Machine-learning estimates for known or invented materials (not simulated directly).

crystal & symmetry & case & method & conduction band minimum below the vacuum level [eV] \\
\hline
CuInGaO$_4$ (10$\bar{1}$) surface & P2$_1$/m & from the bulk band edges & ML-HSE & 3.92 \\
NiPd(SO$_4$)$_2$ (112) surface & C2/m & from the bulk band edges & ML-HSE & 5.60 \\